| compound | method | specific mass [g/cc] |
|---|---|---|
| glassy S₅₃As₂₀Sb₁₅Te₁₂ | an ML model of a learned potential | 3.79 |
| glassy Al₀.₅Si₀.₃₉Sc₀.₀₆Ti₀.₀₅O₁.₀₇N₀.₄₄ | an ML model of a learned potential | 2.89 |
| glassy Ta₂O₅/La₂O₃-doped SiO₂ (8.6 mol% Ta₂O₅ and 6.3 mol% La₂O₃) | an ML model of a learned potential | 3.38 |
| glassy Si₀.₉₇Ti₀.₀₃O₁.₃₈N₀.₄₁ | an ML model of a learned potential | 2.47 |
| glassy S₆₅Te₁₈Ge₁₇ | an ML model of a learned potential | 3.06 |
| amorphous Si94Pd6 oxide | an ML model of a learned potential | 2.25 |
| glassy S₅₅Sb₂₃Si₁₆Se₆ | an ML model of a learned potential | 3.06 |
| glassy S₅₉Ge₂₀Sb₁₅Te₆ | an ML model of a learned potential | 3.32 |